Surrogate-model predictions.

crystal; space group; case; functional; formation enthalpy [eV]
NiGeSb; Pbca, No. 61; neutral V_Ge defect, at the Ge-rich extreme; ML-r²SCAN; 1.77
Zn2W3O8; P213, No. 198; neutral V_Zn defect, at the Zn-rich extreme; ML-r²SCAN; 2.04
K3CoF5; I4/mcm, No. 140; neutral V_K defect, at the K-rich extreme; ML-r²SCAN+U+rVV10; 4.81
KTaTeO6; P312; neutral O vacancy, O-rich; ML-r²SCAN; 2.32